{"compound": "melt-quenched amorphous gallium niobium oxide (Ga0.9Nb0.1O1.6)", "method": "ML-r2SCAN", "remark": "a learned potential made the glass", "total dielectric constant (electronic + ionic)": 12.1}
{"compound": "melt-quenched amorphous Ge-Se-Te (44 at.% Se and 11 at.% Te, balance Ge)", "method": "ML-r2SCAN", "remark": "a learned potential made the glass", "total dielectric constant (electronic + ionic)": 19.7}
{"compound": "amorphous As25Sb19Te56", "method": "ML-r2SCAN", "remark": "a learned potential made the glass", "total dielectric constant (electronic + ionic)": 34.7}
{"compound": "melt-quenched amorphous Ge-P-Te-Sb (24 at.% P, 17 at.% Te and 13 at.% Sb, balance Ge)", "method": "ML-r2SCAN", "remark": "a learned potential made the glass", "total dielectric constant (electronic + ionic)": 29.2}